Machine-learning estimates, not calculations

ML-r2SCAN+rVV10 gives the wurtzite-structured GaN (11−20)/Tl (0001) interface (remark: this method failed its lab check) a work of separation of 0.81 J/m².